Surrogate-model predictions

Within ML-estimated HSE06 hybrid DFT, the (Ta_Zr–Cl_i) defect complex in baddeleyite (zirconium oxide) is found to have an association energy ((Ta_Zr-Cl_i)× from Ta_Zr• + Cl_i′, energy cost of separating the pair) of 0.4 eV.
The (Se_O–O_i) defect complex in α-aluminium oxide [No. 167] was studied in ML-HSE06 hybrid DFT, where its association energy (neutral defects, energy cost of separating the pair) equals 0.74 eV.
Within ML-predicted HSE06 hybrid DFT, the (Hf_O–H_i) defect complex in monoclinic hafnium dioxide is found to have an association energy (neutral defects, energy cost of separating the pair) of 2.96 eV.
Within ML-HSE06 hybrid DFT, the (In_Ga–Se_N) defect complex in gallium(III) nitride is found to have an association energy ((In_Ga-Se_N)• from In_Ga× + Se_N•, energy cost of separating the pair) of -0.19 eV.
Ge on La's site next to interstitial Fe in hexagonal La2O3 [P-3m1] was studied in estimated HSE06 hybrid DFT, where its association energy ((Ge_La-Fe_i)•••• from Ge_La• + Fe_i•••, energy cost of separating the pair) equals 0.46 eV.
The (V_Si–K_i) defect complex in alpha-quartz silicon dioxide [No. 154] was studied in ML-HSE06 hybrid DFT, where its association energy ((V_Si-K_i)′′ from V_Si′′′ + K_i•, energy cost of separating the pair) equals 5.12 eV.
Within estimated HSE06 hybrid DFT, the (Be_i–H_i) defect complex in germanium is found to have an association energy (n-type limit, EF = Ec, energy cost of separating the pair) of 1.14 eV.
Within surrogate HSE06 hybrid DFT, La on Ti's site next to interstitial Be in rutile TiO2 [P42/mnm] is found to have an association energy ((La_Ti-Be_i)•• from La_Ti× + Be_i••, energy cost of separating the pair) of 0.09 eV.
Within ML-predicted HSE06 hybrid DFT, the (W_Y–V_O) defect complex in C-type yttrium(III) oxide is found to have an association energy ((W_Y-V_O)′ from W_Y′ + V_O×, energy cost of separating the pair) of 1.31 eV.
F on N's site next to Ga on B's site in h-BN [P63/mmc] was studied in surrogate HSE06 hybrid DFT, where its association energy ((F_N-Ga_B)′ from F_N× + Ga_B′, energy cost of separating the pair) equals 3.29 eV.
Within estimated HSE06 hybrid DFT, the (Se_As–W_Ga) defect complex in gallium(III) arsenide is found to have an association energy (EF = Ev + Eg/2, energy cost of separating the pair) of 0 eV.
Within ML-HSE06 hybrid DFT, the (Cl_i–Mn_i) defect complex in elemental silicon is found to have an association energy ((Cl_i-Mn_i)•• from Cl_i• + Mn_i•, energy cost of separating the pair) of 0.53 eV.
The (Ge_Si–Na_i) defect complex in 4H-carborundum was studied in ML-estimated HSE06 hybrid DFT, where its association energy (p-type limit, EF = Ev, energy cost of separating the pair) equals 0.09 eV.
The (Ga_O–Y_Zn) defect complex in zinc(II) oxide was studied in surrogate HSE06 hybrid DFT, where its association energy (neutral defects, energy cost of separating the pair) equals 2.23 eV.
Within surrogate HSE06 hybrid DFT, the (Y_Ga–Li_i) defect complex in indium gallium zinc oxide [No. 10] (chemically ordered alloy) is found to have an association energy (neutral defects, energy cost of separating the pair) of 0.11 eV.
The (La_Si–O_Si) defect complex in zinc-blende Si0.5Ge0.5 (chemically ordered alloy) was studied in ML-predicted HSE06 hybrid DFT, where its association energy (p-type limit, EF = Ev, energy cost of separating the pair) equals 0.95 eV.
Within ML-estimated HSE06 hybrid DFT, P on Ga's site next to Te on As's site in CuAu-I ordered InGaAs2 [P-4m2] (an ordered alloy) is found to have an association energy (neutral defects, energy cost of separating the pair) of 0.5 eV.
W on Hf's site next to interstitial Li in HfZrO4 [Pc] (an ordered alloy) was studied in ML-predicted HSE06 hybrid DFT, where its association energy ((W_Hf-Li_i)′′ from W_Hf′′′ + Li_i•, energy cost of separating the pair) equals 1.04 eV.
Within ML-estimated HSE06 hybrid DFT, the (Be_i–Be_i) defect complex in alpha-quartz germanium oxide [No. 152] is found to have an association energy (neutral defects, energy cost of separating the pair) of 0.78 eV.
B on C's site next to interstitial F in C [Fd-3m] was studied in ML-predicted HSE06 hybrid DFT, where its association energy (neutral defects, energy cost of separating the pair) equals 0.28 eV.
The (V_O–K_i) defect complex in cuprite dicopper oxide was studied in ML-predicted HSE06 hybrid DFT, where its association energy (neutral defects, energy cost of separating the pair) equals 0.22 eV.
The (Fe_Al–W_Al) defect complex in aluminium nitride was studied in ML-HSE06 hybrid DFT, where its association energy ((Fe_Al-W_Al)× from Fe_Al′ + W_Al•, energy cost of separating the pair) equals 0.86 eV.
Al on Si's site next to Mo on Si's site in HfSiO4 [I41/amd] was studied in estimated HSE06 hybrid DFT, where its association energy (neutral defects, energy cost of separating the pair) equals 3.47 eV.